Estimated by a model fitted to DFT

bulk 2H-WS2, Zn_W substitutional defect next to one Re atom in place of a host W atom | estimated HSE06 (remark: shallow levels aren't counted) | transition level for -1/-2 relative to the VBM: 0.99 eV
β-Ga2O3, La occupying one Ga site as a nearest neighbour of Li at a site normally held by Ga | estimated HSE06 | neutral complex dissociation energy: 1.09 eV
SiGe, ordered as zinc blende (the real alloy is random), As substituting for Si next to interstitial N | surrogate HSE06 (remark: shallow levels aren't counted) | +1/0 thermodynamic level (from VBM): 0.13 eV
SiO2 in P3221, Ga migration by the interstitial mechanism, α-quartz, charge +1 | surrogate r2SCAN | long-range migration barrier: 0.37 eV
4H-SiC, F_Si-Si_C complex | estimated HSE06 (remark: shallow levels aren't counted) | ε(0/-1) referenced to the valence band edge: 2.15 eV
germanium, In on the Ge sublattice next to one Mg atom in place of a host Ge atom | ML-predicted HSE06 (remark: shallow levels aren't counted) | E_C − ε(-2/-3): 0.07 eV
wurtzite GaN, nearest-neighbor pair of a carbon interstitial and niobium in place of one gallium atom | surrogate HSE06 | energy lowering upon pairing, Nb_Ga(+1) + C_i(0) → Nb_Ga–C_i(+1): 1.35 eV
c-silicon, substitutional nickel atom next to an interstitial vanadium atom | ML-predicted HSE06 | E_bind for Ni_Si′ + vanadiumᵢ• -> (Ni_Si-vanadiumᵢ)× (positive means attraction): 1.41 eV
hexagonal La2O3, interstitial Cu atom as a nearest neighbour of the B_La substitutional defect | ML-HSE06 | binding energy (positive if they attract) (B_La(0) + Cu_i(+2) → B_La–Cu_i(+2)): 1.11 eV
monoclinic ZrO2 in P21/c, W replacing a Zr atom beside Al replacing a Zr atom | ML-estimated HSE06 (remark: shallow levels aren't counted) | ε(+2/+1) above the valence band maximum: 0.53 eV
rock-salt MgO, Cl on the O site next to a vacant Mg site | estimated HSE06 (remark: shallow levels aren't counted) | transition level for 0/-1 relative to the VBM: 0.86 eV
BN in F-43m, B_N substitutional defect with a single F interstitial as its nearest neighbour | estimated HSE06 | binding energy in the neutral charge state: 2.96 eV
zinc-blende ZnS in F-43m, complex of Al on the Zn site and Sr in place of one Zn atom | ML-HSE06 | binding energy (positive if they attract) (Al_Zn(+1) + Sr_Zn(0) → Al_Zn–Sr_Zn(+1)): 0.1 eV
zinc-blende GaSb, F_Sb-Si_Ga pair | ML-estimated HSE06 | energy lowering upon pairing, F_Sb(+2) + Si_Ga(+1) → F_Sb–Si_Ga(+3): -0.1 eV
diamond, mobile interstitial As with charge +1 | estimated r2SCAN | activation energy for migration: 4.03 eV
zinc-blende InP in F-43m, vacancy on the In sublattice next to one Ni atom in an interstitial position | ML-HSE06 (remark: shallow levels aren't counted) | +1/0 level relative to the VBM: 0.16 eV